Surrogate-model predictions

formula, symmetry, system, theory, result
4H-carborundum, -, S_C–Ge_C center, surrogate HSE06, complex binding energy for (Ge_C-S_C) (q = +1) from Ge_C (q = 0) + S_C (q = +1) (positive if bound) -0.08 eV
hafnium dioxide, "Pca2₁, No. 29", Li_Hf–Ba_Hf center, ML-HSE06, complex binding energy for Fermi level at the host's own trapped hole's level (positive if bound) 1.31 eV
θ-aluminium oxide, "C2/m, No. 12", Hᵢ–Coᵢ center, ML-estimated HSE06, complex binding energy for (Coᵢ-Hᵢ) (q = 0) from Coᵢ (q = +1) + Hᵢ (q = -1) (positive if bound) 1.11 eV